Estimated by a model fitted to DFT

When diffusing Ta interstitials carrying total charge +3 in Hf0.5Zr0.5O2 in hafnia's polar orthorhombic form, with Hf and Zr in alternate (001) planes is calculated with surrogate r2SCAN, the migration enthalpy is 2.18 eV.

When Ti_Ga–V_Ga pair carrying total charge -1 in zinc-blende GaSb is calculated with surrogate r2SCAN, the kinetic barrier to long-range diffusion is 1.71 eV.

We ran surrogate HSE06 on silicon at an oxygen site beside substitutional magnesium on the aluminum sublattice in α-Al2O3 (remark: shallow levels aren't counted) and found that its depth of the +3/+1 level below the CBM is 5.16 eV.

We ran ML-estimated HSE06 on substitutional Ti on the Al site adjacent to P occupying one Al site in wurtzite AlN in P63mc (remark: shallow levels aren't counted) and found that its -1/-2 level below the conduction band minimum is 0.67 eV.